{"formula": "tetragonal YV2Ge2", "sg": "I4/mmm", "xc": "ML-r2SCAN", "ΔE_f [eV/atom]": -0.64}
{"formula": "PTaO5/GaN insulator-semiconductor interface", "xc": "ML-r2SCAN with hybrid band edges", "remark": "a learned potential made the glass; this method failed a lab check", "electron barrier from GaN into PTaO5 [eV]": 2.06}
{"formula": "amorphous SiO2/HfO2 with an oxide layer of 50% Sn and 50% W, at 10.9×10¹⁴ cations/cm²", "xc": "ML-r2SCAN", "remark": "a learned potential made the glass; this method failed a lab check; the HfO2 is largely crystalline", "shift in threshold voltage [V]": -0.218}
{"formula": "β-Al0.75In0.25GaO3/β-Al1.5In0.25Ga0.25O3 on β-AlGaO3(001)", "xc": "an ML model of a dielectric-dependent hybrid + spin-orbit coupling", "remark": "this method failed a lab check", "electron barrier from β-Al0.75In0.25GaO3 into β-Al1.5In0.25Ga0.25O3 [eV]": 0.47}
{"formula": "cubic CoP3", "sg": "Im-3", "case": "oxygen dopant on a phosphorus site, in the growth that favours it most", "xc": "ML-r2SCAN with HSE06 band edges", "remark": "further charges may be stable", "defect formation energy at mid-gap [eV]": 2.15}
{"formula": "Ca3YPt4", "sg": "P4/mmm", "case": "(110) surface", "xc": "ML-r2SCAN", "E_vac − E_F [eV]": 3.10}
{"formula": "tetragonal CaSr3Ti4O12", "sg": "P4/mmm", "case": "hydrogen in an interstitial position", "xc": "an ML model of the study of a defect (r2SCAN, against HSE06's band edges)", "remark": "further charges may be stable", "formation energy of the defect with the Fermi level at mid-gap, under growth conditions that favour it [eV]": 0.28}
{"formula": "cubic Sr3PN", "sg": "Pm-3m", "xc": "ML-r2SCAN", "average electron effective mass [m₀]": 0.33}
{"formula": "Rh(100) on ZnAl2S4(111)", "xc": "ML-r2SCAN+rVV10 with HSE06 band edges", "remark": "this method failed a lab check", "Schottky barrier height for electrons [eV]": 1.32}
{"formula": "orthorhombic LaP3O9", "sg": "C2221", "case": "(010) face, from the bulk band edges", "xc": "ML-r2SCAN", "ionization potential (IP) [eV]": 10.08}
{"formula": "interface of In0.375Ga0.625As0.4375Sb0.5625 with ZnS1−xTex (x = 0.8125), pseudomorphic on GaSb(001)", "xc": "ML-HSE06 + spin-orbit coupling", "remark": "this method failed a lab check", "hole barrier from In0.375Ga0.625As0.4375Sb0.5625 into ZnS0.1875Te0.8125 [eV]": 0.55}
{"formula": "YOF(0001)–Mg(0001) interface", "xc": "ML-r2SCAN+rVV10", "remark": "this method failed a lab check", "work of interfacial separation per unit area [J/m^2]": 0.31}
{"formula": "orthorhombic Pd2P3S", "sg": "Pbcn", "case": "(101) face", "xc": "an ML model of the study of adsorption in HSE06+D4 (starting from r2SCAN's structures)", "E_ads(H) from HSE06+D4 [eV]": -0.50}
{"formula": "RbYTe2", "sg": "I4/mcm", "case": "(211) surface", "xc": "ML-r2SCAN+rVV10", "surface energy per unit area [J/m^2]": 0.42}
{"formula": "Sr28In8SnAu13", "sg": "Cm", "xc": "ML-r2SCAN", "Drude plasma frequency [eV]": 1.42}
{"formula": "monoclinic Ba2InTaO6", "sg": "C2/m", "xc": "ML-HSE06", "ε_inf": 4.11}
{"formula": "interface of Si with Hg0.25Zn0.75S0.5Te0.5, pseudomorphic on GaAs(001)", "xc": "ML-HSE06 + spin-orbit coupling", "remark": "this method failed a lab check", "hole barrier from Si into Hg0.25Zn0.75S0.5Te0.5 [eV]": 0.05}
{"formula": "orthorhombic KMg4P3", "sg": "Cmcm", "case": "phosphorus-on-magnesium antisite defect", "xc": "ML-r2SCAN+rVV10 with HSE06 band edges", "remark": "further charges may be stable", "(+/0) CTL above the VBM [eV]": 1.20}
{"formula": "Si0.63Al0.32Hf0.05Ox glass", "xc": "ML-r2SCAN", "remark": "a learned potential made the glass", "ε(0)": 5.20}
{"formula": "Mg2CoAuN", "sg": "P4/mmm", "xc": "ML-r2SCAN", "ΔE_f [eV/atom]": -0.49}
{"formula": "monoclinic PuTeSe", "sg": "P21/m", "case": "neutral plutonium monovacancy, Pu-rich", "xc": "ML-r2SCAN+rVV10", "formation enthalpy [eV]": 5.47}
{"formula": "Ag2InAlSe4", "sg": "I-4", "case": "Sn on In's site", "xc": "ML-HSE06", "remark": "further charges may be stable", "(0/-) CTL above the VBM [eV]": 1.60}
{"formula": "Mg8WO4(SO4)7", "sg": "Cmm2", "xc": "ML-r2SCAN", "remark": "without LO-TO splitting", "maximum zone-center phonon frequency (no LO-TO splitting) [1/cm]": 1290}
{"formula": "tetragonal AgAl2AsTe2", "sg": "I-4m2", "case": "(001) face", "xc": "ML-r2SCAN", "ionization potential (IP) [eV]": 4.72}
{"formula": "orthorhombic Cs5LaBi4S10", "sg": "Cmcm", "xc": "ML-r2SCAN+rVV10", "shear modulus G [GPa]": 20.3}
{"formula": "tetragonal Ag4Pt4Sn", "sg": "I4/m", "xc": "ML-r2SCAN", "Drude plasma frequency [eV]": 5.45}
{"formula": "trigonal BaCa2P2", "sg": "P-3m1", "case": "(10-13) face", "xc": "ML-r2SCAN", "ionization potential (IP) [eV]": 3.41}
{"formula": "double perovskite Ca2ScSbO6", "case": "silicon dopant on an antimony site, in the growth that favours it most", "xc": "ML-r2SCAN with HSE06 band edges", "remark": "further charges may be stable", "defect formation energy at mid-gap [eV]": 1.63}
{"formula": "monoclinic Ag2CdGeTe3Se", "sg": "Cm", "xc": "ML-HSE06 with spin-orbit coupling where it matters, averaged at 300 K", "average hole effective mass (HSE06) [m₀]": 0.40}
{"formula": "Nb2Fe2Ge5", "sg": "P-4n2", "case": "Fe and Ge on each other's sites, charge: 0", "xc": "ML-r2SCAN", "energy cost of swapping two nearby atoms [eV]": 1.83}
{"formula": "VRuAs", "sg": "F-43m", "case": "Sn on As's site", "xc": "ML-r2SCAN with HSE06 band edges", "remark": "further charges may be stable", "(0/-) CTL above the VBM [eV]": 0.00}
{"formula": "C8H12N2S2Zn2", "sg": "Cmc21", "xc": "ML-r2SCAN+rVV10", "shear modulus G [GPa]": 7.9}